Output of a DFT surrogate for real and hypothetical materials.

We ran ML-r2SCAN on MoZn3Zr4 in P4_2/nmc and found that its plasma energy is 3.06 eV.

We ran ML-r2SCAN on ScSn in Immm and found that its plasma energy is 3.27 eV.